Rough figures, taken from calculations and perturbed at random

4H-carborundum, defect pair of substitutional P on the C site and interstitial C (P_C–C_i); approximate DFT-HSE06 (remark: P_C–C_i(0) is lower with its parts further apart); E_bind (positive = bound) for neutral defects 0.93 eV